Surrogate-model predictions

When I4/mmm NbGa3(001)/I4/mcm W2B(001) is calculated with ML-r2SCAN+rVV10, the work of separation is 5.67 J/m².
When P-6m2 LiPd(0001)/P63mc AlN(11-20) is calculated with ML-r2SCAN+rVV10 (remark: this method failed a lab check: work of separation), the work of separation is 1.64 J/m².
We ran ML-r2SCAN+rVV10 on P6/mmm ThIr5(0001)/P63/mmc Ti2InN(0001) and found that its work of separation is 6.68 J/m².
We ran ML-r2SCAN+rVV10 on Pm-3m LaSn3(111)/Fm-3m Ag(111) and found that its work of separation is 1.63 J/m².
When Fm-3m ZrN(100)/I4/mmm MoSi2(110) is calculated with ML-r2SCAN+rVV10, the work of separation is 2.41 J/m².
We ran ML-r2SCAN+rVV10 on Imma BaPbO3(100) on Pnna GeAsSe(001) and found that its work of separation is 0.76 J/m².
We ran ML-r2SCAN+rVV10 on Fm-3m TbAs(100)/R-3m Pt2Te3(0001) and found that its work of separation is 0.52 J/m².
When P-6m2 TaN(10-10)/P63/mmc Ru2B3(10-12) is calculated with ML-r2SCAN+rVV10, the work of separation is 2.35 J/m².
When Pm-3m PdCu3(110)/Fd-3m Ag2MoO4(110) is calculated with ML-r2SCAN+rVV10 (remark: this method failed a lab check: work of separation), the work of separation is 1.95 J/m².
When P-62m TaN(10-10)/R-3m Ba3V2O8(01-12) is calculated with ML-r2SCAN+rVV10 (remark: this method failed a lab check: work of separation), the work of separation is 1.33 J/m².
When Nb2O5(100) covered by Sc(0001) is calculated with ML-r2SCAN+rVV10 (remark: this method failed a lab check: a work of adhesion's change between two substrates), the work of separation is 5.75 J/m².
When R-3c Zr3O(10-11)/Pm-3m RuAl(100) is calculated with ML-r2SCAN+rVV10, the work of separation is 5.48 J/m².